Estimated by a model fitted to DFT

estimated r2SCAN+rVV10 predicts that Ni2B (110) on top of Ti5Te4 (100) has a separation work of 1.64 J/m2.

estimated r2SCAN+rVV10 predicts that Nb (110) on top of LiTl (110) has a separation work of 2.11 J/m2.